Rough figures, taken from calculations and perturbed at random

When the point defect W$_\text{Hf}$ in ordered Hf$_{0.5}$Zr$_{0.5}$O$_2$ (Pc) (an ordered alloy) is calculated with approximate HSE06, the transition level ε(+/2+) measured from the VBM is 3.29 eV. We ran approximate HSE06 on the (N$_\text{i}$–As$_\text{N}$) defect complex in wurtzite gallium nitride and found that its transition level ε(0/+) measured from the VBM is 1.66 eV.